Ir5RuZn6 (Immm, orthorhombic) by ML-DFT (r2SCAN) → visible transmittance T_vis at a film thickness of 10 nm 35.7 %